Calculated results with some random noise added

[approximate HSE06] tetragonal strontium titanate, Nb–vacancy complex (Nb_Ti–V_Sr) (remark: sensitive to the host's soft mode; the perfect host can distort, which the reference lacks; the host may rearrange around Nb_Ti–v_Sr(+2); a lower state of Nb_Ti–v_Sr(+2) may be missing): transition level ε(-/2+) measured from the VBM = 0.03 eV
[approximate HSE06] sinoite (disilicon dinitride oxide), nitrogen–silicon divacancy (V_N–V_Si) (remark: v_N–v_Si can rearrange into a lower defect): transition level ε(0/+) measured from the VBM = 1.26 eV
[approximate HSE06] monoclinic gallium oxide, Mg–H complex (Mg_Ga–Hᵢ): transition level ε(0/+) measured from the VBM = -0.28 eV
[approximate HSE06] hafnium silicate [#141], Si–H complex (Si_Hf–Hᵢ) (remark: some electrons of Si_Hf–H_i(-3) may be the host's own): transition level ε(3-/-) measured from the VBM = 6.83 eV
[approximate HSE06] monoclinic zirconia, La–Ta complex (La_Zr–Ta_Zr) (remark: the host may rearrange around La_Zr–Ta_Zr(+2)): transition level ε(+/2+) measured from the VBM = 0.51 eV
[approximate HSE06] wurtzite aluminum nitride [#186], Al-site vacancy (V_Al) (remark: v_Al can rearrange into a lower defect): transition level ε(0/+) measured from the VBM = 0.65 eV
[approximate HSE06] alpha-quartz GeO2 [P3121], N on O's site next to Si on Ge's site: transition level ε(-/0) measured from the VBM = 3.39 eV
[approximate HSE06] alpha-alumina, C–N complex (C_Al–N_O) (remark: C_Al–N_O(-4) has rearranged away from the named sites; C_Al–N_O(-4) may not be converged; C_Al–N_O(-6) can rearrange into a lower defect; C_Al–N_O(-6) has rearranged away from the named sites; some electrons of C_Al–N_O(-6) may be the host's own; C_Al–N_O(-6) may not be converged; the host may rearrange around C_Al–N_O(-6); the host may rearrange around C_Al–N_O(-4)): transition level ε(6-/4-) measured from the VBM = 8.11 eV
[approximate HSE06] ZnTe [F-43m], interstitial H: transition level ε(-/+) measured from the VBM = 0.53 eV
[approximate HSE06] 2H-molybdenum disulfide [#194], Cl–vacancy complex (Cl_S–V_S): transition level ε(-/0) measured from the VBM = 0.92 eV
[approximate HSE06] silicon-I, As–Se complex (As_Si–Se_Si) (remark: at or just beyond a band edge in HSE06): transition level ε(+/2+) measured from the VBM = -0.18 eV
[approximate HSE06] zinc-blende ZnSe [#216], Li–vacancy complex (Li_Zn–V_Zn) (remark: Li_Zn–v_Zn can rearrange into a lower defect): transition level ε(3-/2-) measured from the VBM = 1.18 eV
[approximate HSE06] polar orthorhombic hafnium oxide [#29], N–Ta complex (N_O–Ta_Hf): transition level ε(0/+) measured from the VBM = 1.93 eV
[approximate HSE06] zinc-blende GaP [F-43m], Si on Ga's site next to a vacancy of Ga (remark: Si_Ga–v_Ga can rearrange into a lower defect): transition level ε(0/+) measured from the VBM = -0.52 eV
[approximate HSE06] zinc-blende Si₀.₅Ge₀.₅, C–vacancy complex (C_Si–V_Ge), ordered alloy structure (remark: C_Si–v_Ge(+1) can rearrange into a lower defect; C_Si–v_Ge(0) can rearrange into a lower defect; at or just beyond a band edge in HSE06): transition level ε(0/+) measured from the VBM = 0.26 eV
[approximate HSE06] cubic boron arsenide, As–As complex (As_B–As_B): transition level ε(2+/3+) measured from the VBM = 0.45 eV
[approximate HSE06] 4H-SiC [P63mc], vanadium (V, which isn't a vacancy) on Si's site next to a vacancy of Si (remark: vanadium_Si–v_Si can rearrange into a lower defect): transition level ε(2-/-) measured from the VBM = 2.15 eV
[approximate HSE06] wurtzite GaN [P63mc], C on Ga's site next to a vacancy of Ga: transition level ε(+/2+) measured from the VBM = 0.83 eV
[approximate HSE06] rhombohedral perovskite lanthanum aluminate, H–H complex (Hᵢ–Hᵢ) (remark: at or just beyond a band edge in HSE06): transition level ε(2-/0) measured from the VBM = 5.47 eV